ML-r²SCAN+rVV10 predicts that the Bi2TeS2 bilayer (remark: this method failed a lab check) has a work of separation of 0.278 J/m².

ML-r²SCAN gives ordered Mg0.5Zn0.5S (space group P-4m2) a mean lattice thermal conductivity with one isotope of each element at 300 K by the Boltzmann equation in r2SCAN of 19.0 W/(m K).

ML-r²SCAN predicts that INi2Ge (space group P63/mmc) has a predicted band gap of 0.00 eV.

ML-r²SCAN predicts that Au2RuAg6 (space group R-3m) has a predicted band gap of 0.00 eV.

ML-r²SCAN predicts that ReLi3H7 (space group Cm) has an energy of formation of -0.37 eV/atom.

ML-r²SCAN predicts that the (01-18) Sn2Zr5C3 surface (space group R-3m) has a work function of 3.33 eV.

ML-r²SCAN+rVV10 gives PbI2 (0001) [P63mc] [4H polytype]/Mo3B2 (110) [P4/mbm], lattice match 3 (remark: this method failed a lab check) a work of separation of 1.10 J/m².

ML-r²SCAN+rVV10 gives the AcLiP2Se6 bilayer (remark: this method failed a lab check) a work of separation of 0.244 J/m².

ML-r²SCAN gives the InGaP2 (110)/MoRh3 interface an interface energy of 0.18 J/m².

ML-r²SCAN gives AgMg4La3 (space group P4/mmm) an energy of formation of -0.13 eV/atom.

an ML model of a dielectric-dependent hybrid + SOC predicts that the BaxSr1−xHfO3 (x = 0.5)–LaGaxSc1−xO3 (x = 0.25) heterointerface, pseudomorphic on NaNbO3(001) (remark: this method failed a lab check) has an electron barrier from the first layer into the second of 0.98 eV.

ML-r²SCAN gives ZnMgSrS3 (space group Pmn21) a static permittivity of 10.4.

ML-r²SCAN predicts that actinium oxybromide (space group P4/nmm) has a mean electron mass of 0.47 m_e.

ML-r²SCAN+rVV10 with HSE06 band edges gives P4/nmm WO3(001) on C2/c Y2MoO6(010) a valence offset (film less substrate) of -0.83 eV.

ML-r²SCAN, quasi-harmonic to first order predicts that W2ScN5 (space group Cm) has a mean linear thermal expansion at 300 K by r2SCAN of 3.4 10⁻⁶/K.

ML-r²SCAN+rVV10 with HSE06 band edges gives F at the S position (FS) in gallium(II) sulfide (space group P-6m2) (under the most favorable growth conditions for the defect) (remark: further charges may be stable) a formation energy with Fermi level in mid gap of 1.66 eV.

ML-r²SCAN+U and HSE06 predicts that SnMn2F8 (space group C2/m) has an electronic permittivity of 2.23.

ML-r²SCAN+rVV10 gives the (11-26) Te2SO9 surface (space group P-3c1) an ionization energy of 7.76 eV.

ML-r²SCAN gives Pr2SiSe4CFr2 (space group P-1) a mean lattice thermal conductivity with one isotope of each element at 300 K by the Boltzmann equation in r2SCAN of 0.49 W/(m K).

ML-r²SCAN predicts that Y3Nb11Al8Te4Pd12 (space group Amm2) has a shear modulus of 53 GPa.

ML-HSE06 + SOC predicts that GaAs/Cd0.625Mg0.375S on GaAs(110) (remark: this method failed a lab check) has an electron barrier from the first layer into the second of -0.21 eV.

ML-r²SCAN+rVV10 with HSE06 band edges predicts that MgV2O6 (001) [C2/m] contacted by Ga (111) [Cmce] (remark: this method failed a lab check) has an electron barrier of 0.60 eV.

ML-r²SCAN gives the (11-1) Cu8Rh3 surface (space group C2/m) a work function of 4.68 eV.

ML-r²SCAN+U and HSE06 predicts that NbVInO6 (space group P42nm) has an electronic permittivity of 5.60.

ML-RPBE predicts that the (112) BiIn4Te3 surface (space group I4/mmm) has an adsorption energy of C by RPBE of 4.54 eV.

ML-r²SCAN gives amorphous Co68Y15Fe17 (remark: a learned potential made the glass) a density of 7.53 g/cm³.

ML-r²SCAN predicts that a-Co80Ta5P15 (remark: a learned potential made the glass) has a density of 9.06 g/cm³.

ML-r²SCAN+rVV10 predicts that CrHfSiO7 (space group P2/c) has an energy of formation of -2.70 eV/atom.

ML-r²SCAN+rVV10 gives Sb(0001) on WO3(001) (monoclinic tungsten trioxide structure) (remark: this method failed a lab check) a work of separation of 0.39 J/m².

ML-r²SCAN predicts that V2Hf4CrSr2Si3O24 (space group C2) has an energy of formation of -3.13 eV/atom.

ML-r²SCAN predicts that the (110) Sn3TiNa4K4O12 surface (space group Pnnm) (from the bulk band edges) has an ionization energy of 4.01 eV.

ML-r²SCAN gives Na7SbO6 (space group R3) a hole mass of 17.1 m_e.